Machine-learning estimates, not calculations

The Al_Si-F_i complex in 4H-SiC was studied in estimated HSE06, where its pairing energy for (Al_Si-F_i)^{2-} formed from Al_Si^{1-} + F_i^{1-} (> 0 is attractive) equals -0.27 eV.

Within ML-HSE06, the Re_Ga-H_i complex in alpha-GaN (remark: shallow levels aren't counted) is found to have a (1+/0) level relative to the valence band maximum of 2.35 eV.

The Na_Hf-Si_O complex in m-HfO2 was studied in ML-HSE06, where its pairing energy for (Na_Hf-Si_O)^{3-} formed from Na_Hf^{3-} + Si_O^{0} (> 0 is attractive) equals 0.95 eV.

The N_O-Ta_La complex in hexagonal La2O3 was studied in ML-HSE06, where its pairing energy for (N_O-Ta_La)^{7+} formed from N_O^{5+} + Ta_La^{2+} (> 0 is attractive) equals -0.17 eV.

The P_In-Sr_In complex in cubic InP [F-43m] was studied in surrogate HSE06, where its pairing energy for (P_In-Sr_In)^{1-} formed from P_In^{0} + Sr_In^{1-} (> 0 is attractive) equals 0.43 eV.

Within ML-estimated HSE06, the Cl_O-Ta_Ti complex in anatase TiO2 is found to have a pairing energy for EF at the CBM (> 0 is attractive) of -0.33 eV.

Within ML-predicted HSE06, the Li_In-Sn_In complex in c-In2O3 is found to have a pairing energy for (Li_In-Sn_In)^{1+} formed from Li_In^{0} + Sn_In^{1+} (> 0 is attractive) of 0.28 eV.

The K_Si-Zr_Si complex in alpha-quartz SiO2 was studied in ML-predicted HSE06 (remark: shallow levels aren't counted), where its (1+/0) level relative to the valence band maximum equals 1.63 eV.

Within surrogate HSE06, the Y_Mg-Be_i complex in cubic MgO [Fm-3m] (remark: shallow levels aren't counted) is found to have a (3+/1+) level relative to the valence band maximum of 4.65 eV.

Interstitial Ni diffusion in cubic Ge [Fd-3m] (diamond-cubic, q=+1) was studied in ML-predicted r2SCAN, where its migration barrier equals 0.14 eV.

Within ML-predicted HSE06, the F_i-O_i complex in zinc blende Si0.5Ge0.5 (ordered arrangement of the alloy atoms) is found to have a pairing energy for (F_i-O_i)^{1-} formed from F_i^{1-} + O_i^{0} (> 0 is attractive) of 0.48 eV.

Hf on Al's site next to Sc on Al's site in alpha-Al2O3 [R-3c] was studied in ML-predicted HSE06 (remark: shallow levels aren't counted), where its (2-/3-) level relative to the valence band maximum equals 7.92 eV.

Within ML-predicted HSE06, N on C's site next to interstitial Li in C [Fd-3m] is found to have a pairing energy for (N_C-Li_i)^{1+} formed from N_C^{0} + Li_i^{1+} (> 0 is attractive) of 1.38 eV.

Within ML-predicted HSE06, the C_Zr-Nb_Zr complex in monoclinic ZrO2 (remark: shallow levels aren't counted) is found to have a (2+/1+) level's depth below the conduction band minimum of 4.58 eV.

Within estimated HSE06, Cu on Si's site next to Sb on Si's site in diamond cubic Si [Fd-3m] is found to have a pairing energy for neutral pair from neutral constituents (> 0 is attractive) of 1.44 eV.

Within ML-HSE06, the C_Ce-Mg_Ce complex in ceria (CeO2) [Fm-3m] is found to have a pairing energy for (C_Ce-Mg_Ce)^{0} formed from C_Ce^{0} + Mg_Ce^{0} (> 0 is attractive) of 1.2 eV.

Within surrogate HSE06, the As_Si-Sr_Si complex in beta-Si3N4 (remark: shallow levels aren't counted) is found to have a (1-/3-) level relative to the valence band maximum of 4.53 eV.

The Hf_Zn-Cr_i complex in wurtzite ZnO [P6_3mc] was studied in surrogate HSE06, where its pairing energy for (Hf_Zn-Cr_i)^{3+} formed from Hf_Zn^{2+} + Cr_i^{1+} (> 0 is attractive) equals -0.95 eV.

Within ML-HSE06, interstitial Co diffusion in cubic GaP [F-43m] (zinc-blende, q=+3) is found to have a migration barrier of 1.2 eV.

Silver at the beryllium position complexed with antimony at the beryllium position in bromellite (BeO) was studied in ML-estimated HSE06 (remark: shallow levels aren't counted), where its (3+/2+) level relative to the valence band maximum equals 0.61 eV.

Within ML-HSE06, Al on Sn's site next to Sc on Sn's site in α-SnO [P4/nmm] is found to have a pairing energy for (Al_Sn-Sc_Sn)^{2-} formed from Al_Sn^{1-} + Sc_Sn^{1-} (> 0 is attractive) of -0.16 eV.

The Fe_In-v_Ga complex in CuAu-type In0.5Ga0.5As (ordered arrangement of the alloy atoms) was studied in ML-estimated HSE06, where its pairing energy for (Fe_In-v_Ga)^{0} formed from Fe_In^{0} + v_Ga^{1-} + h⁺ (> 0 is attractive) equals 0.29 eV.

Within ML-predicted HSE06, the Cl_N-O_N complex in h-BN is found to have a pairing energy for (Cl_N-O_N)^{1+} formed from Cl_N^{0} + O_N^{1+} (> 0 is attractive) of 0.66 eV.

The La_Hf-v_O complex in zircon-type HfSiO4 was studied in surrogate HSE06 (remark: shallow levels aren't counted), where its (1-/2-) level relative to the valence band maximum equals 6.66 eV.